Note: every value here is a machine-learned estimate of the named method's result; none was calculated or measured. Some random noise has been added.

With the ML-HSE06 functional, the binding energy (positive if they attract) (between neutral defects) for Sn on Si's site next to interstitial C in diamond cubic Si (Fd-3m) works out to 0.3 eV.
The table lists the ML-HSE06 total cluster binding energy for a cluster of three Zn and one Ge substituted next to a vacancy in diamond cubic Si (Fd-3m) (remark: all defects neutral) as 6.0 eV.
The ML-HSE06 functional places the binding energy (positive if they attract) (between neutral defects) for a pair made of vanadium at an interstitial site and Si on a lattice site in diamond-cubic Ge (Fd3̄m) at 0.3 eV.
In the ML-HSE06 description of a defect pair of Au at an interstitial site and a substitutional P dopant in α-Ge, the E_bind (isolated defects minus complex) for neutral defects is about 0.7 eV.
Result for the defect in elemental silicon made by adding the N_i defect to a complex of one vacancy and two Sb on adjoining lattice sites, ML-HSE06 level, trapping energy (energy released when the neutral cluster binds one more neutral interstitial): about 2.5 eV.
Property: pairing energy for neutral pair from neutral constituents (isolated defects minus complex); system: an Al–Se defect pair (Al_{Si}–Se_{Ge}) in zinc-blende SiGe (F-43m, chemically ordered alloy); ML-HSE06 value: about 2.07 eV.
Turning to the defect in Si made by adding one niobium atom in an interstitial position to a vacancy decorated with one N on adjacent substitutional sites, the ML-HSE06 attachment energy (one extra neutral interstitial joining a neutral cluster, positive if bound) amounts to 3.31 eV.
Q: What is the ML-HSE06 association energy for neutral defects (energy released on pairing) for a pair made of a Pd substitutional and an interstitial O atom in germanium? A: 0.6 eV.
What does ML-HSE06 give for the binding energy (positive if they attract) (between neutral defects) of Mn on Ge's site next to Ta on Si's site in zinc-blende SiGe (F-43m, an ordered alloy)? about 2.59 eV.
The ML-HSE06 number for the E_bind for neutral pair from neutral constituents (positive if bound) of a complex of W at an interstitial site and Zr at an interstitial site (W(i)–Zr(i)) in silicon-I is 0.94 eV.
Note on diamond cubic Si (Fd-3m) containing interstitial zirconium attached to the In2V complex: sequential binding energy (energy with which the preformed neutral cluster holds one further neutral interstitial) with ML-HSE06 is 2.3 eV.
For the trap binding energy (last interstitial only, all species neutral, positive if trapped) of the complex formed when the nitrogen interstitial joins a vacancy with four Sn on neighbouring lattice sites in Si-I, ML-HSE06 yields 2.4 eV.
Method: ML-HSE06; property: interstitial trapping energy; structure: an interstitial aluminum atom held at a dopant-vacancy complex of composition Bi3V in diamond cubic Si (Fd-3m) (remark: all defects neutral); value: 2.57 eV.
ML-HSE06 puts the interstitial trapping energy for the defect in diamond-cubic Ge (Fd-3m) made by adding an extra molybdenum atom between lattice sites to the S3V cluster (remark: all defects neutral) at 2.1 eV.
We consider one molybdenum atom in an interstitial position added to a monovacancy with four Sn substituted in its first shell in silicon-I, for which the ML-HSE06 interstitial trapping energy (energy before capture minus energy after, neutral charge states throughout) is 1.8 eV.
Within the ML-HSE06 approximation, the binding energy E_b for neutral defects (energy cost of separating the pair) for the Bi_Ge-W_Si complex in zinc-blende SiGe (F4̄3m, ordered alloy phase) takes the value about 0.9 eV.
